{"formula": "AlTaO4(010) [Pbcn]/Mg3P2(110) [Ia-3] interface", "xc": "ML-r²SCAN+rVV10", "remark": "this method failed a lab check", "separation work [J/m²]": 1.2}
{"formula": "P-3m1 NiTe2(0001) on P63/mmc MoTe2(0001)", "xc": "ML-r²SCAN+rVV10", "remark": "this method failed a lab check", "separation work [J/m²]": 0.4}
{"formula": "Nb(111) [Im-3m]/Ba2NF(10-14) [R-3m] interface", "xc": "ML-r²SCAN+rVV10", "remark": "this method failed a lab check", "separation work [J/m²]": 1.9}
{"formula": "InVO4(010) [Cmcm]/CaZn2P2(0001) [P-3m1] interface", "xc": "ML-r²SCAN+rVV10", "remark": "this method failed a lab check", "separation work [J/m²]": 0.7}
{"formula": "Fm-3m NbN(100) on Pnnm InS(010)", "xc": "ML-r²SCAN+rVV10", "remark": "this method failed a lab check", "separation work [J/m²]": 1.4}
{"formula": "ZnSe(110) [F-43m]/AuSn(10-10) [P63/mmc] interface", "xc": "ML-r²SCAN+rVV10", "remark": "this method failed a lab check", "separation work [J/m²]": 0.6}
{"formula": "AlSb(110) [F-43m]/Cs2P3(001) [Fmmm] interface", "xc": "ML-r²SCAN+rVV10", "remark": "this method failed a lab check", "separation work [J/m²]": 0.2}
{"formula": "LaNbO4(010) [C2/c]/NaHF2(01-12) [R-3m] interface", "xc": "ML-r²SCAN+rVV10", "remark": "this method failed a lab check", "separation work [J/m²]": 0.7}
{"formula": "Ag(100) [Fm-3m]/CuScO2(11-20) [P63/mmc] interface", "xc": "ML-r²SCAN+rVV10", "remark": "this method failed a lab check", "separation work [J/m²]": 1.0}
{"formula": "ZnGeN2(010) [Pna21]/MgS(100) [Fm-3m] interface", "xc": "ML-r²SCAN+rVV10", "remark": "this method failed a lab check", "separation work [J/m²]": 1.6}
{"formula": "LaCu2(0001) [P6/mmm]/VN(100) [Fm-3m] interface", "xc": "ML-r²SCAN+rVV10", "remark": "this method failed a lab check", "separation work [J/m²]": 2.0}
{"formula": "MgBe2N2(0001) [P-3m1]/SiO2(101) [P41212] interface", "xc": "ML-r²SCAN+rVV10", "remark": "this method failed a lab check", "separation work [J/m²]": 1.9}
{"formula": "VH2(111) [Fm-3m]/TiS2(0001) [P-3m1] interface", "xc": "ML-r²SCAN+rVV10", "remark": "this method failed a lab check", "separation work [J/m²]": 0.9}
{"formula": "BiVO4(010) [C2/c]/BeS(110) [F-43m] interface", "xc": "ML-r²SCAN+rVV10", "remark": "this method failed a lab check", "separation work [J/m²]": 0.9}
{"formula": "TaN(11-20) [P-6m2]/LaSe(100) [Fm-3m] interface", "xc": "ML-r²SCAN+rVV10", "remark": "this method failed a lab check", "separation work [J/m²]": 2.2}
{"formula": "ZnS(110) [F-43m]/LiPb(01-12) [R-3m] interface", "xc": "ML-r²SCAN+rVV10", "remark": "this method failed a lab check", "separation work [J/m²]": 0.6}
{"formula": "R-3m RbYS2(0001) on P63/mmc MoSe2(0001), fit 2", "xc": "ML-r²SCAN+rVV10", "remark": "this method failed a lab check", "separation work [J/m²]": 0.2}
{"formula": "MnAl(201) [P4/mmm]/MgSc2S4(110) [Fd-3m] interface, coincidence cell 2", "xc": "ML-r²SCAN+rVV10", "remark": "this method failed a lab check", "separation work [J/m²]": 1.1}
{"formula": "Fdd2 TiP2S6(100) on Aem2 Bi2TeO5(100)", "xc": "ML-r²SCAN+rVV10", "remark": "this method failed a lab check", "separation work [J/m²]": 0.3}
{"formula": "Rb2PtCl6(111) [Fm-3m]/WS2(0001) [P63/mmc] interface", "xc": "ML-r²SCAN+rVV10", "remark": "this method failed a lab check", "separation work [J/m²]": 0.3}
{"formula": "NiO(100) [Fm-3m]/Ge(100) [Fd-3m] interface, coincidence cell 2", "xc": "ML-r²SCAN+rVV10", "remark": "this method failed a lab check", "separation work [J/m²]": 1.0}
{"formula": "ZnO2H2(001) [P212121]/Cs2O(10-14) [R-3m] interface", "xc": "ML-r²SCAN+rVV10", "remark": "this method failed a lab check", "separation work [J/m²]": 1.0}
{"formula": "TaB2(10-11) [P6/mmm]/SrMg2N2(10-11) [P-3m1] interface", "xc": "ML-r²SCAN+rVV10", "remark": "this method failed a lab check", "separation work [J/m²]": 1.1}
{"formula": "YGe(001) [Cmcm]/PbF2(110) [Fm-3m] interface", "xc": "ML-r²SCAN+rVV10", "remark": "this method failed a lab check", "separation work [J/m²]": 1.4}
{"formula": "Fm-3m ThN(111) on I-4 ZnIn2Te4(100)", "xc": "ML-r²SCAN+rVV10", "remark": "this method failed a lab check", "separation work [J/m²]": 1.9}
{"formula": "Y2C(0001) [R-3m]/GeAsSe(001) [Pnna] interface", "xc": "ML-r²SCAN+rVV10", "remark": "this method failed a lab check", "separation work [J/m²]": 2.4}
{"formula": "HgCdTe2(001) [P-4m2] [zincblende (100)]/BiVO4(010) [Pbcn] interface", "xc": "ML-r²SCAN+rVV10", "remark": "this method failed a lab check", "separation work [J/m²]": 0.3}
{"formula": "I4/m Ti5Te4(110) on C2/c Y2SiO5(10-1)", "xc": "ML-r²SCAN+rVV10", "remark": "this method failed a lab check", "separation work [J/m²]": 0.8}
{"formula": "DyNiSb(110) [F-43m]/MoSe2(0001) [P63/mmc] interface", "xc": "ML-r²SCAN+rVV10", "remark": "this method failed a lab check", "separation work [J/m²]": 0.8}
{"formula": "Pm-3m LaMg(100) on Fm-3m TiN(100)", "xc": "ML-r²SCAN+rVV10", "remark": "this method failed a lab check", "separation work [J/m²]": 1.6}
{"formula": "Si(100) [Fd-3m]/RuTe2(110) [Pa-3] interface", "xc": "ML-r²SCAN+rVV10", "remark": "this method failed a lab check", "separation work [J/m²]": 1.8}
{"formula": "Fm-3m PbS(100) on P-43m Cu3NbSe4(110)", "xc": "ML-r²SCAN+rVV10", "remark": "this method failed a lab check", "separation work [J/m²]": 0.7}